ML-r2SCAN+rVV10 predicts that AsFeSn (P213) has an estimated electronic band gap of 0.0 eV.
ML-r2SCAN predicts that the Zn3Al/amorphous ZrO2 interface, with 7 interfacial O atoms per nm² (remark: a learned potential made the glass) has an unrelaxed W_sep of 3.9 J/m².
ML-r2SCAN predicts that a-SiO2/(Dy,Ra)Ox/a-HfO2 (Dy:Ra = 50:50 in the interlayer) (remark: a learned potential made the glass; this method failed a lab check; the HfO2 is largely crystalline) has a ΔVT of -0.77 V.
ML-HSE06 predicts that ZnPoO3 (Pnma) has an estimated electronic band gap of 4.0 eV.
ML-r2SCAN predicts that amorphous Ta76W24 oxide (remark: a learned potential made the glass) has a static dielectric constant of 17.
ML-r2SCAN predicts that N3NiY3 (C2/m) has an unscreened plasma frequency of 1.5 eV.
ML-r2SCAN predicts that the (11-1) surface of CaPd4Pt2Y (C2/m) has an Ead of C using r²SCAN of 2.2 eV.
ML-r2SCAN predicts that Pt4GaInBi3 (P-6m2) has a G of 32 GPa.
ML-r2SCAN predicts that amorphous Ba85La15 oxide (remark: a learned potential made the glass) has a static dielectric constant of 18.
ML-HSE06 predicts that the (010) surface of Ag3GaSe3 (P21/m) (from the bulk band edges) has an ionization potential (IP) of 5.6 eV.
ML-r2SCAN gives Al2SnY6 (Immm) a ΔHf of -0.4 eV/atom.
ML-r2SCAN predicts that Ca2O7Rb2Si2 (Imm2) has a mh of 6 m_0.